Estimates for ideal, clean interfaces

When the strontium(111)/beryllium oxide (10−10) (wurtzite structure) interface is calculated with ML-estimated r²SCAN+rVV10 (remark: this method failed a lab check: a work of adhesion's change between two substrates), the interface separation energy is 0.51 J/m².
We ran ML-estimated r²SCAN+rVV10 on F-43m GaAs(100) on Pm-3m KZnF3(100) and found that its work of separation per unit area is 0.9 J/m².